Machine-learning estimates, not calculations

{"compound": "hexagonal GaN", "system": "arsenic-chlorine pair (As_N–Cl_N)", "method": "surrogate HSE06 hybrid DFT", "remark": "shallow levels aren't counted", "transition level (2+/0) above Ev [eV]": 2.99}
{"compound": "beta-Ga2O3", "space_group": "C2/m", "system": "indium-copper pair (In_Ga–Cu_i)", "method": "ML-estimated HSE06 hybrid DFT", "remark": "shallow levels aren't counted", "double donor level (2+/+) above Ev [eV]": 1.87}
{"compound": "ceria (CeO2)", "space_group": "Fm-3m", "system": "cerium-zirconium pair (Ce_O–Zr_Ce)", "method": "estimated HSE06 hybrid DFT", "remark": "shallow levels aren't counted", "transition level (7+/5+) above Ev [eV]": 1.01}
{"compound": "zinc-blende GaSb", "space_group": "F-43m", "system": "carbon-vacancy pair (C_Ga–V_Ga)", "method": "ML-HSE06 hybrid DFT", "remark": "shallow levels aren't counted", "acceptor level (0/-) above Ev [eV]": 0.12}
{"compound": "alpha-Al2O3", "space_group": "R-3c", "system": "germanium-nitrogen pair (Ge_Al–N_i)", "method": "ML-predicted HSE06 hybrid DFT", "remark": "shallow levels aren't counted", "triple donor level (3+/2+) above Ev [eV]": 1}
{"compound": "diamond-cubic Ge", "system": "gallium-platinum pair (Ga_Ge–Pt_Ge)", "method": "estimated HSE06 hybrid DFT", "remark": "shallow levels aren't counted", "acceptor level (0/-) above Ev [eV]": 0.33}
{"compound": "wurtzite AlN", "space_group": "P63mc", "system": "manganese-tungsten pair (Mn_Al–W_Al)", "method": "surrogate HSE06 hybrid DFT", "remark": "shallow levels aren't counted", "double acceptor level (-/2-) above Ev [eV]": 5.33}
{"compound": "polar orthorhombic HfO2", "space_group": "Pca21", "system": "scandium-tungsten pair (Sc_Hf–W_Hf)", "method": "estimated HSE06 hybrid DFT", "remark": "shallow levels aren't counted", "transition level (4-/5-) above Ev [eV]": 5.54}
{"compound": "cubic Y2O3", "space_group": "Ia-3", "system": "Fe on Y's site next to a vacancy of Y", "method": "ML-HSE06 hybrid DFT", "remark": "shallow levels aren't counted", "transition level (0/2-) above Ev [eV]": 1.88}
{"compound": "β-Si3N4", "space_group": "P63/m", "system": "hafnium-zinc pair (Hf_Si–Zn_Si)", "method": "ML-estimated HSE06 hybrid DFT", "remark": "shallow levels aren't counted", "acceptor level (0/-) above Ev [eV]": 0.81}
{"compound": "3C-SiC", "space_group": "F-43m", "system": "As on Si's site next to Bi on C's site", "method": "ML-estimated HSE06 hybrid DFT", "remark": "shallow levels aren't counted", "double donor level (2+/+) above Ev [eV]": 1.42}
{"compound": "α-quartz SiO2", "space_group": "P3221", "system": "interstitial K next to interstitial Li", "method": "ML-estimated HSE06 hybrid DFT", "remark": "shallow levels aren't counted", "transition level (2+/0) above Ev [eV]": 5.03}
{"compound": "hexagonal GeO2", "system": "yttrium-lithium pair (Y_Ge–Li_i)", "method": "ML-estimated HSE06 hybrid DFT", "remark": "shallow levels aren't counted", "donor level (+/0) above Ev [eV]": 1.26}
{"compound": "diamond cubic Si", "system": "chlorine-copper pair (Cl_i–Cu_i)", "method": "ML-predicted HSE06 hybrid DFT", "remark": "shallow levels aren't counted", "donor level (+/0) above Ev [eV]": 0.7}
{"compound": "2H-WS2", "system": "cadmium-yttrium pair (Cd_W–Y_W)", "method": "estimated HSE06 hybrid DFT", "remark": "shallow levels aren't counted", "double acceptor level (-/2-) above Ev [eV]": 0.83}
{"compound": "zinc-blende BN", "system": "gallium-magnesium pair (Ga_N–Mg_B)", "method": "ML-predicted HSE06 hybrid DFT", "remark": "shallow levels aren't counted", "double donor level (2+/+) above Ev [eV]": 1.2}
{"compound": "wurtzite ZnO", "system": "aluminum-phosphorus pair (Al_Zn–P_Zn)", "method": "ML-estimated HSE06 hybrid DFT", "remark": "shallow levels aren't counted", "transition level (4+/2+) above Ev [eV]": 1.34}
{"compound": "zinc-blende GaAs", "space_group": "F-43m", "system": "fluorine-gallium pair (F_As–Ga_As)", "method": "ML-predicted HSE06 hybrid DFT", "remark": "shallow levels aren't counted", "transition level (0/2-) above Ev [eV]": 1.16}
{"compound": "zircon-type HfSiO4", "system": "barium-nickel pair (Ba_Si–Ni_i)", "method": "ML-HSE06 hybrid DFT", "remark": "shallow levels aren't counted", "double acceptor level (-/2-) above Ev [eV]": 4.55}
{"compound": "cubic BAs", "system": "arsenic-tantalum pair (As_B–Ta_B)", "method": "ML-HSE06 hybrid DFT", "remark": "shallow levels aren't counted", "donor level (+/0) above Ev [eV]": 1.26}
{"compound": "HfZrO4", "space_group": "Pc", "system": "Be on Zr's site next to Zn on Zr's site, an ordered alloy", "method": "ML-HSE06 hybrid DFT", "remark": "shallow levels aren't counted", "transition level (2-/4-) above Ev [eV]": 1.94}
{"compound": "C", "space_group": "Fd-3m", "system": "P on C's site next to interstitial Co", "method": "ML-predicted HSE06 hybrid DFT", "remark": "shallow levels aren't counted", "donor level (+/0) above Ev [eV]": 2.98}
{"compound": "sphalerite ZnSe", "system": "beryllium-nickel pair (Be_i–Ni_i)", "method": "ML-HSE06 hybrid DFT", "remark": "shallow levels aren't counted", "transition level (2+/0) above Ev [eV]": 1.96}
{"compound": "baddeleyite (ZrO2)", "system": "oxygen-hydrogen pair (O_Zr–H_i)", "method": "ML-predicted HSE06 hybrid DFT", "remark": "shallow levels aren't counted", "transition level (-/3-) above Ev [eV]": 3.9}
{"compound": "rhombohedral perovskite LaAlO3", "system": "beryllium-tungsten pair (Be_La–W_La)", "method": "ML-estimated HSE06 hybrid DFT", "remark": "shallow levels aren't counted", "triple donor level (3+/2+) above Ev [eV]": 0.3}
{"compound": "wurtzite BeO", "space_group": "P63mc", "system": "lutetium replacing beryllium neighboring a vanadium interstitial", "method": "ML-HSE06 hybrid DFT", "remark": "shallow levels aren't counted", "donor level (+/0) above Ev [eV]": 6.54}
{"compound": "anatase TiO2", "space_group": "I41/amd", "system": "Si on Ti's site next to Si on Ti's site", "method": "ML-estimated HSE06 hybrid DFT", "remark": "shallow levels aren't counted", "donor level (+/0) above Ev [eV]": 0.76}
{"compound": "sinoite (Si2N2O)", "system": "cadmium-cobalt pair (Cd_Si–Co_i)", "method": "ML-estimated HSE06 hybrid DFT", "remark": "shallow levels aren't counted", "acceptor level (0/-) above Ev [eV]": 2.29}
{"compound": "bixbyite In2O3", "space_group": "Ia-3", "system": "S on O's site next to interstitial H", "method": "surrogate HSE06 hybrid DFT", "remark": "shallow levels aren't counted", "transition level (3+/+) above Ev [eV]": 1.24}
{"compound": "2H-WSe2", "space_group": "P63/mmc", "system": "boron-chlorine pair (B_W–Cl_i)", "method": "ML-HSE06 hybrid DFT", "remark": "shallow levels aren't counted", "acceptor level (0/-) above Ev [eV]": 0.27}
{"compound": "zinc-blende InP", "space_group": "F-43m", "system": "sulfur-antimony pair (S_P–Sb_In)", "method": "ML-estimated HSE06 hybrid DFT", "remark": "shallow levels aren't counted", "donor level (+/0) above Ev [eV]": 1.26}
{"compound": "InGaZnO4", "space_group": "P2/m", "system": "yttrium-vacancy pair (Y_Ga–V_In), atomically ordered alloy", "method": "ML-estimated HSE06 hybrid DFT", "remark": "shallow levels aren't counted", "triple acceptor level (2-/3-) above Ev [eV]": 1.54}